ML estimates for known or invented materials:

Ca-Au compound Ca2Au (space group Pnma, #62), (010) surface plane / ML-r2SCAN meta-GGA / WF 2.86 eV
vanadium aluminum nitride V2AlN (space group P6_3/mmc, #194), (0001) surface plane / ML-r2SCAN+D4 / WF 4.64 eV
zirconium ruthenium arsenide Zr5RuAs3 (space group P6_3/mcm, #193), (11-20) surface plane / ML-DFT (PBEsol) / WF 3.76 eV
Mn-Pd compound Mn5Pd3 (space group I4/mmm, #139), (100) surface plane / ML-r2SCAN meta-GGA / WF 4.03 eV